Estimated by a model fitted to DFT

1. MgO2H2(0001) (P-3m1)/MnTe(0001) (P6_3/mmc): ML-predicted r2SCAN+rVV10 work of separation 0.22 J/m2
2. Nb5Ge3(211) (I4/mcm)/Tb2O2Te(101) (I4/mmm): ML-predicted r2SCAN+rVV10 (remark: this method failed a lab check: work of separation) work of separation 1.65 J/m2
3. Ba(110)–BaF2(110) (fluorite structure) interface: ML-predicted r2SCAN+rVV10 (remark: this method failed a lab check: a work of adhesion's change between two substrates) work of separation 0.52 J/m2
4. ZrRu(110) (Pm-3m)/WSe2(0001) (P6_3/mmc): ML-predicted r2SCAN+rVV10 (remark: this method failed a lab check: work of separation) work of separation 1.22 J/m2
5. AgInO2(01-12) (R-3m)/FeP2(010) (Pnnm): ML-predicted r2SCAN+rVV10 work of separation 1.59 J/m2
6. P42/mnm IrO2(100) on R-3m B6As(10-11): ML-predicted r2SCAN+rVV10 (remark: this method failed a lab check: work of separation) work of separation 4.29 J/m2
7. Ti4O5(101) (I4/m)/Rh2P(111) (Fm-3m): ML-predicted r2SCAN+rVV10 work of separation 3.44 J/m2
8. HoTl(100) (Pm-3m)/Ta2C(10-10) (P-3m1): ML-predicted r2SCAN+rVV10 work of separation 4.25 J/m2